ML estimates for possibly hypothetical materials (not first-principles results)

We ran ML-r²SCAN+rVV10 on trigonal H₈N₇O₇Rh (space group No. 154) and found that its B/G is 2.32.
We ran ML-r²SCAN on hexagonal Sn₂Zr (space group No. 194) and found that its B/G is 1.81.
We ran ML-r²SCAN+rVV10 on orthorhombic CuGaSe₃Zr (space group No. 63) and found that its B/G is 1.91.
We ran ML-r²SCAN on monoclinic Ca₇Mg₉Ni₃Y₉ (space group No. 12) and found that its B/G is 2.03.
When Ca2NbIO6 (space group P-1) is calculated with ML-r²SCAN+U, the B/G is 2.05.
We ran ML-r²SCAN on tetragonal HgPd₄Y₅ (space group No. 123) and found that its B/G is 2.86.
When hexagonal C₃Sr₃Te (space group No. 187) is calculated with ML-r²SCAN, the B/G is 2.07.
We ran ML-r²SCAN on rhombohedral AuGa₆Gd₂Si₄ (space group No. 166) and found that its B/G is 2.07.